A fitted model's guesses for materials that may not exist (not simulated directly)

1. CaPtSn₄ (I4/mcm, tetragonal): ML-r²SCAN lowest Drude plasma frequency 3.46 eV
2. La₈CoFeRh₂ (P2/m, monoclinic): ML-r²SCAN lowest Drude plasma frequency 1.99 eV
3. CaAsAl2 (R-3m): ML-r²SCAN lowest Drude plasma frequency 2.49 eV
4. Y₂Ti₂In₈Si₄W₁₃ (P4/mmm, tetragonal): ML-r²SCAN lowest Drude plasma frequency 1.27 eV
5. Np₃TaS₈ (R3̄m, rhombohedral): ML-r2SCAN+rVV10 lowest Drude plasma frequency 0.61 eV
6. CaScRh₂In₄ (Amm2, orthorhombic): ML-r²SCAN lowest Drude plasma frequency 3.71 eV
7. Ba4ZrCu (P4/mmm): ML-r²SCAN lowest Drude plasma frequency 0.94 eV
8. SrZr2ZnSi2 (P-3m1): ML-r²SCAN lowest Drude plasma frequency 1.54 eV
9. Si₆Zn₃Hf (P2₁/m, monoclinic): ML-r²SCAN lowest Drude plasma frequency 1.45 eV
10. Mg₁₆HfAl₁₂ (R3m, rhombohedral): ML-r²SCAN lowest Drude plasma frequency 3.18 eV
11. La3Cu6Zn5 (Immm): ML-r²SCAN lowest Drude plasma frequency 3.03 eV
12. Y₅Bi₄Te (I4/m, tetragonal): ML-r2SCAN+rVV10 lowest Drude plasma frequency 3.13 eV